# A fitted model's guesses for possibly hypothetical materials

We ran ML-r2SCAN on a-SiO2/a-HfO2 (oxide layer: 75% Sr + 25% Ba) (remark: a learned potential made the glass; this method failed a lab check; the HfO2 is largely crystalline) and found that its threshold shift is -1.231 V.
When a-SiO2/a-HfO2 (oxide layer: 50% B + 50% Ta) is calculated with ML-r2SCAN (remark: a learned potential made the glass; this method failed a lab check; the HfO2 is largely crystalline), the threshold shift is -0.218 V.
When amorphous SiO2/HfO2 with an oxide layer of 75% Pr and 25% C is calculated with ML-r2SCAN (remark: a learned potential made the glass; this method failed a lab check; the HfO2 is largely crystalline), the threshold shift is -0.564 V.
When a-SiO2/a-HfO2 (oxide layer: 50% Na + 50% In) is calculated with ML-r2SCAN (remark: a learned potential made the glass; this method failed a lab check; the HfO2 is largely crystalline), the threshold shift is -0.987 V.
When amorphous SiO2/HfO2 with an oxide layer of 75% Lu and 25% Y is calculated with ML-r2SCAN (remark: a learned potential made the glass; this method failed a lab check; the HfO2 is largely crystalline), the threshold shift is -0.270 V.
We ran ML-r2SCAN on a-SiO2/a-HfO2 (oxide layer: 75% Mo + 25% Li) (remark: a learned potential made the glass; this method failed a lab check; the HfO2 is largely crystalline) and found that its threshold shift is -0.570 V.
We ran ML-r2SCAN on amorphous SiO2/HfO2 with an oxide layer of 50% Ga and 50% Yb (remark: a learned potential made the glass; this method failed a lab check; the HfO2 is largely crystalline) and found that its threshold shift is -0.069 V.
We ran ML-r2SCAN on an amorphous SiO2–HfO2 dielectric stack whose Mg–Po–O interlayer contains 10.9×10¹⁴ cations per square centimetre (50% Mg and 50% Po) (remark: a learned potential made the glass; this method failed a lab check; the HfO2 is largely crystalline) and found that its threshold shift is -0.691 V.
We ran ML-r2SCAN on amorphous SiO2/HfO2 with an oxide layer of 50% In and 50% Ti, at 3.6×10¹⁴ cations/cm² (remark: a learned potential made the glass; this method failed a lab check; the HfO2 is largely crystalline) and found that its threshold shift is -0.092 V.
We ran ML-r2SCAN on a-SiO2/a-HfO2 (oxide layer: 75% Th + 25% C) (remark: a learned potential made the glass; this method failed a lab check; the HfO2 is largely crystalline) and found that its threshold shift is -0.451 V.
We ran ML-r2SCAN on a-SiO2/a-HfO2 (oxide layer: 75% Ba + 25% Tl) (remark: a learned potential made the glass; this method failed a lab check; the HfO2 is largely crystalline) and found that its threshold shift is -1.325 V.
When a-SiO2/a-HfO2 (oxide layer: 75% Mo + 25% Zr) is calculated with ML-r2SCAN (remark: a learned potential made the glass; this method failed a lab check; the HfO2 is largely crystalline), the threshold shift is -0.212 V.
When an amorphous SiO2–HfO2 dielectric stack whose Al–V–O interlayer contains 10.9×10¹⁴ cations per square centimetre (50% Al and 50% V) is calculated with ML-r2SCAN (remark: a learned potential made the glass; this method failed a lab check; the HfO2 is largely crystalline), the threshold shift is 0.029 V.
We ran ML-r2SCAN on amorphous SiO2/HfO2 with an oxide layer of Zr (remark: a learned potential made the glass; this method failed a lab check; the HfO2 is largely crystalline) and found that its threshold shift is -0.091 V.
When the a-SiO2/promethium oxide/a-HfO2 heterostructure with an interlayer cation sheet density of 10.9×10¹⁴ cm⁻² is calculated with ML-r2SCAN (remark: a learned potential made the glass; this method failed a lab check; the HfO2 is largely crystalline), the threshold shift is -0.546 V.
We ran ML-r2SCAN on an amorphous SiO2–HfO2 dielectric stack whose Ba–Li–O interlayer contains 3.6×10¹⁴ cations per square centimetre (50% Ba and 50% Li) (remark: a learned potential made the glass; this method failed a lab check; the HfO2 is largely crystalline) and found that its threshold shift is -1.199 V.